Rough figures, taken from calculations and perturbed at random.

For the E_seg per defect for a Σ = 19 (331) grain boundary in Rh with N inserted into cavity 1, the approximate r2SCAN (VASP, on a learned potential's structure, cutoff ev: 450, mesh ang: 32, semicore: True) value is -0.90 eV.
The approximate DFT (r2SCAN) E_seg per defect for Ir Σ7(123) GB + S_Ir (tight site) is about 0.1 eV.
Note on a (10-13) grain boundary in ruthenium where O atoms occupy voids 1 and 3 and C occupies void 2: E_seg per defect with approximate DFT (r2SCAN) is -1.27 eV.
For a (10-14) grain boundary in Ru, second form, with C in hole 2 and C in hole 3 and C for its tight atom, approximate r2SCAN (Ansatz, on a learned potential's structure, mesh ang: 32) gives the E_seg per defect as about -0.97 eV.
The value we adopt for the approximate r2SCAN (VASP, on a learned potential's structure, cutoff ev: 450, mesh ang: 32, semicore: True) E_seg per defect of a (11-22) grain boundary in Ru with O in hole 1 and its roomy atom taken out and its tight atom taken out is -0.85 eV.
Based on approximate DFT (r2SCAN), the E_seg per defect for a Σ5 twist (100) grain boundary in Cu with its roomy atom taken out and its tight atom taken out is estimated at about -0.7 eV.
Within the approximate LDA (Quantum ESPRESSO, on a learned potential's structure) approximation, the E_seg per defect for a Σ11(113) grain boundary in Ir with H in hole 1 and H in hole 2 takes the value 0.08 eV.
System: the C-doped Ru (10-13) GB (substitutional, loose site); functional: approximate r2SCAN (VASP, on a learned potential's structure, cutoff ev: 450, mesh ang: 32, semicore: True); E_seg per defect: about 1.4 eV.
For a Σ3(112) CSL boundary in Rh hosting boron in interstitial void no. 1, we find the approximate DFT (r2SCAN) E_seg per defect to be -0.67 eV.
